Tl(0001) on HfO2(001) (baddeleyite structure) / ML-r2SCAN+rVV10 (remark: this method failed a lab check) / ideal work of separation 0.54 J/m²
Al (001)/ZnO (101̄0) (wurtzite type) interface / ML-r2SCAN+rVV10 (remark: this method failed a lab check) / ideal work of separation 1.74 J/m²
Cu(111) on Sr-ended SrHfO3(101) (orthorhombic perovskite structure) / ML-r2SCAN+rVV10 (remark: this method failed a lab check) / ideal work of separation 1.01 J/m²
TiN (001)/BaWO₄ (001) (scheelite type) interface / ML-r2SCAN+rVV10 (remark: this method failed a lab check) / ideal work of separation 0.73 J/m²
Sr (001)/TiB (210) (FeB type) interface / ML-r2SCAN+rVV10 (remark: this method failed a lab check) / ideal work of separation 1.62 J/m²
Au (001)/CuAlO₂ (011̄2) (delafossite type) interface / ML-r2SCAN+rVV10 (remark: this method failed a lab check) / ideal work of separation 0.99 J/m²
Pt (111)/LiGaO₂ (010) (β-NaFeO2 type) interface / ML-r2SCAN+rVV10 (remark: this method failed a lab check) / ideal work of separation 1.46 J/m²
Ni(001) on Mo2N(101) (anti-anatase structure) / ML-r2SCAN+rVV10 (remark: this method failed a lab check) / ideal work of separation 4.00 J/m²
Pb (111)/ThO₂ (111) (fluorite type) interface / ML-r2SCAN+rVV10 (remark: this method failed a lab check) / ideal work of separation 0.46 J/m²
Sn(100) on YF3(010) (β-YF3 structure) / ML-r2SCAN+rVV10 (remark: this method failed a lab check) / ideal work of separation 0.28 J/m²
Pt(111) on RuO2(100) (rutile structure) / ML-r2SCAN+rVV10 (remark: this method failed a lab check) / ideal work of separation 1.77 J/m²
Pd (111)/Nb-terminated NbB₂ (0001) (aluminium diboride type) interface / ML-r2SCAN+rVV10 (remark: this method failed a lab check) / ideal work of separation 5.49 J/m²
TiN (001)/Ta₂Si (112) (CuAl2 type) interface / ML-r2SCAN+rVV10 (remark: this method failed a lab check) / ideal work of separation 2.49 J/m²
TiAl (101)/Nb-terminated Nb₂AlC (0001) (211 MAX type) interface / ML-r2SCAN+rVV10 (remark: this method failed a lab check) / ideal work of separation 4.37 J/m²
Pb (111)/La₂SiO₅ (1̄01) (X1 oxyorthosilicate type) interface / ML-r2SCAN+rVV10 (remark: this method failed a lab check) / ideal work of separation 0.49 J/m²
AgMg (110)/Sr-terminated SrSnO₃ (010) (orthorhombic perovskite type) interface / ML-r2SCAN+rVV10 (remark: this method failed a lab check) / ideal work of separation 0.84 J/m²
Pt (111)/Hf-terminated HfB₂ (0001) (aluminium diboride type) interface / ML-r2SCAN+rVV10 (remark: this method failed a lab check) / ideal work of separation 6.13 J/m²
Cu(001) on YF3(001) (β-YF3 structure) / ML-r2SCAN+rVV10 (remark: this method failed a lab check) / ideal work of separation 0.66 J/m²
In (101)/VN (001) (rock salt type) interface / ML-r2SCAN+rVV10 (remark: this method failed a lab check) / ideal work of separation 0.98 J/m²
Ni (111)/WSi-terminated W₅Si₃ (110) (W5Si3 type) interface / ML-r2SCAN+rVV10 (remark: this method failed a lab check) / ideal work of separation 4.81 J/m²
Pt (111)/ZnTiO₃ (0001) (ilmenite type) interface / ML-r2SCAN+rVV10 (remark: this method failed a lab check) / ideal work of separation 1.13 J/m²
Cu (111)/CaO (001) (rock salt type) interface / ML-r2SCAN+rVV10 (remark: this method failed a lab check) / ideal work of separation 0.86 J/m²
NiAl (110)/MgCO₃ (101̄4) (calcite type) interface / ML-r2SCAN+rVV10 (remark: this method failed a lab check) / ideal work of separation 0.41 J/m²
Ni (111)/NaCl (001) (rock salt type) interface / ML-r2SCAN+rVV10 (remark: this method failed a lab check) / ideal work of separation 0.47 J/m²
Sb(0001) on Si-ended V3Si(111) (A15 structure) / ML-r2SCAN+rVV10 (remark: this method failed a lab check) / ideal work of separation 1.90 J/m²
Ni(111) on HfN(110) (rock salt structure) / ML-r2SCAN+rVV10 (remark: this method failed a lab check) / ideal work of separation 3.91 J/m²
Cr(110) on MoSi2(110) (molybdenum disilicide structure) / ML-r2SCAN+rVV10 (remark: this method failed a lab check) / ideal work of separation 4.38 J/m²
Be (0001)/MoSi₂ (001) (molybdenum disilicide type) interface / ML-r2SCAN+rVV10 (remark: this method failed a lab check) / ideal work of separation 2.76 J/m²
TiAl (101)/Pt₂Si (101) (ThH2 type) interface / ML-r2SCAN+rVV10 (remark: this method failed a lab check) / ideal work of separation 3.51 J/m²
Mg (0001)/Ta₂Si (112) (CuAl2 type) interface / ML-r2SCAN+rVV10 (remark: this method failed a lab check) / ideal work of separation 2.34 J/m²
Cd (0001)/LaScO₃ (100) (orthorhombic perovskite type) interface / ML-r2SCAN+rVV10 (remark: this method failed a lab check) / ideal work of separation 0.70 J/m²
K(110) on Mo5Si3(101) (W5Si3 structure) / ML-r2SCAN+rVV10 (remark: this method failed a lab check) / ideal work of separation 1.18 J/m²